Formula, Space group, System, Method, Result
FrTiBr₃, P1̄, -, ML-r2SCAN+U+rVV10, phonon free energy at 298 K -68 meV/atom
Cs₂Ca₂TeO₆, C2/m, -, ML-r2SCAN meta-GGA, elastic anisotropy index Aᵁ 3.8
NiTiMoO6, P-421m, at 300 K, ML-r2SCAN+U, heat-capacity-weighted anharmonic phonon linewidth as a percentage of frequency 5.10
Ca3SrSn2O6, P-3m1, -, ML-r2SCAN with spin–orbit coupling, magnitude of the conduction-band spin splitting 0.0 meV
MgCuTeS, P213, at 300 K, ML-r2SCAN meta-GGA, ρc_v 1.68 MJ/(m³ K)
Sn₃Au₂O₉, C2/c, at 300 K, ML-r2SCAN+U, frequency ω at which the normalized cumulative κL reaches 50% 56.5 cm^-1
CdZnSe₂, Pmc2₁, -, ML-r2SCAN meta-GGA, maximum longitudinal piezoelectric modulus e 0.21 C/m2
VCuB, Cmcm, -, ML-r2SCAN meta-GGA, hydrostatic bulk modulus 225 GPa